Estimated by a model fitted to DFT

## beta-Ga2O3, B–Sn defect pair (B_Ga–Sn_Ga)
ML-HSE results
association energy for B_Ga⁺ + Sn_Ga⁺ ⇌ (B_Ga-Sn_Ga)²⁺ (> 0 is attractive): -0.2 eV